CoCrC2 [I-42d] was studied in ML-r²SCAN, where its θ_Debye equals 656 K.
Within ML-r²SCAN, Ag2In4Al [C2/m, #12] is found to have a θ_Debye of 175 K.
Within ML-r²SCAN, Mg3Bi2Sb3F12 [P-6, #174] is found to have a θ_Debye of 261 K.
Sr5Si2N6 [C2/m, #12] was studied in ML-r²SCAN, where its θ_Debye equals 390 K.
Zr2Nb2Fe [I4/mmm, #139] was studied in ML-r²SCAN, where its θ_Debye equals 293 K.
Within ML-r²SCAN, Sc2PdIrCu2Al2 [P-4m2, #115] is found to have a θ_Debye of 324 K.
AgReSnS4 [Imma, #74] was studied in ML-r²SCAN, where its θ_Debye equals 256 K.
Within ML-r²SCAN, CdRh2S4 [Fd-3m] is found to have a θ_Debye of 320 K.
Within ML-r²SCAN, Ca2IrO4 [I4/mmm, #139] is found to have a θ_Debye of 453 K.
Pd3AgS [Pa-3, #205] was studied in ML-r²SCAN, where its θ_Debye equals 221 K.
Within ML-r²SCAN, V4Mn3Co [Pmmm, #47] is found to have a θ_Debye of 513 K.
BaMgScSn [Im-3m, #229] was studied in ML-r²SCAN, where its θ_Debye equals 238 K.
PtRhIn [C2/m, #12] was studied in ML-r²SCAN, where its θ_Debye equals 286 K.
Within ML-r²SCAN, CuScOSe [P4/nmm, #129] is found to have a θ_Debye of 349 K.
Within ML-r²SCAN+U, SrMnO2 [Fd-3m, #227] is found to have a θ_Debye of 435 K.
Pt2Nb9Te6 [P-62m] was studied in ML-r²SCAN, where its θ_Debye equals 222 K.